formula & space group & method & permittivity at 633 nm (ε2) \\
\hline
ScFePd$_4$ & P$\bar{6}$m2, No. 187 & ML-r2SCAN meta-GGA & 23 \\